| Formula | Space group | Case | Method | Remark | Result |
|---|---|---|---|---|---|
| triclinic Pb$_5$PtV$_{12}$O$_{36}$(1$\bar{1}$0) slab | #2 | - | ML-r2SCAN | - | ionization energy 6.31 eV |
| Fm-3m NdSe(100) on Cmcm MgTi2O5(001) | - | - | ML-r²SCAN+rVV10 with HSE06 band edges | this method failed a lab check; 4f levels left out | electron barrier 0.42 eV |
| CrBi12Te17Pd6 | C2/m | (10-1) surface | ML-r2SCAN | - | surface energy 0.28 J/m2 |
| Na2Se2 | P63/mmc | Se and Na on each other's sites, charge: 0 | ML-r²SCAN+rVV10 | - | energy to exchange two nearby atoms 3.06 eV |
| monoclinic Na$_5$Au$_3$Hf$_4$O$_{12}$ | #12 | - | ML-r2SCAN | - | static dielectric constant 12.1 |
| Sc2Mn2O7 | Fd-3m | neutral O vacancy, O-rich | ML-r2SCAN | - | formation energy 2.88 eV |
| tetragonal CuCdO$_2$ | #88 | - | ML-r²SCAN+U | - | shear modulus 48.6 GPa |
| triclinic Ga$_3$P$_4$(1$\bar{2}$0) slab | #2 | - | ML-r²SCAN+rVV10 | - | surface energy 0.80 J/m2 |
| monoclinic Sr$_2$BiFeF$_6$ | #3 | - | ML-r²SCAN+U | - | mean electron effective mass 1.22 m_e |
| rhombohedral ScMgB | #166 | - | ML-r2SCAN | - | estimated band gap 0.00 eV |
| triclinic AgBa$_4$Ge$_3$S$_{10}$Cl | #2 | - | ML-r²SCAN+rVV10 | - | mean electron effective mass 0.92 m_e |
| SiSe5 | C2/m | (100) surface, from the bulk band edges | ML-r²SCAN+rVV10 | - | ionization energy 5.62 eV |
| Nd3Gd8 | R-3m | (10-17) surface | ML-r2SCAN | - | surface energy 0.92 J/m2 |
| Ni host with Sr solute at T = 900 K | - | - | ML-r2SCAN | - | free energy of segregation to grain boundaries -2.15 eV |
| non-crystalline Ge$_{24.1}$Ta$_{8.9}$O$_{59.6}$N$_{7.4}$ | - | - | an ML model of a learned potential | - | density 4.55 g/cm³ |
| orthorhombic CaTi$_2$O$_4$ (001)/rhombohedral Ba$_2$NF (10$\bar{1}$4) | - | - | ML-r²SCAN+rVV10 with HSE06 band edges | this method failed a lab check | electron barrier 0.08 eV |
| Ca3Zn2P2Se2 | R-3m | - | ML-r²SCAN+rVV10 | - | shear modulus 44.3 GPa |
| non-crystalline B$_{16.8}$Y$_{14.7}$Ca$_{7.3}$Na$_{4.3}$O$_{56.8}$ | - | - | ML-r²SCAN+rVV10 | a learned potential made the glass | Young's modulus 78 GPa |
| 1L-MoSe$_2$ with an a-Al$_{0.6}$Sn$_{0.4}$O$_{1.24}$N$_{0.31}$ overlayer | - | - | ML-r²SCAN with hybrid band edges | a learned potential made the glass; this method failed a lab check | electron barrier -0.15 eV |
| monoclinic Sr$_3$Pr$_4$HfS$_2$O$_9$ | #12 | - | ML-PBE0 | - | static dielectric constant 18.1 |
| monoclinic Tl$_3$CrBr$_6$ | #14 | - | ML-r²SCAN+U | - | hole mass 1.26 m_e |
| amorphous Si80B13Cr7 oxide | - | - | ML-r²SCAN+rVV10 | a learned potential made the glass | Young's modulus 59 GPa |
| Ca0.5Pb0.5HfO3/Ba0.5Ca0.5ZrO3 on KNbO3(001) | - | - | an ML model of a dielectric-dependent hybrid with spin–orbit coupling | this method failed a lab check | electron barrier from the first layer into the second -0.30 eV |
| tetragonal Y$_4$Ti$_3$Nb$_9$In$_3$Co$_6$ | #139 | - | ML-r2SCAN | - | shear modulus 48.3 GPa |